Crystal, Symmetry, Case, Functional, Remark, Result
ZrO2 with a crystalline Ta3NbC4 overlayer, -, -, ML-r2SCAN meta-GGA, a learned potential made the glass, work of adhesion W_ad for rigid separation 2.01 J/m2
cubic Al1 Te3 (301) surface, Im-3, -, ML-r2SCAN+rVV10, -, specific surface energy 0.27 J/m2
monoclinic Bi4 Mg1 S7, Cm, -, ML-r2SCAN+rVV10, -, hole effective mass 0.84 m_e
rhombohedral ordered CdTe0.75Se0.25, R3m, substitutional lithium on the cadmium site, ML-DD-RSH-CAM, further charges may be stable, acceptor level (0/-) above E_v 0.05 eV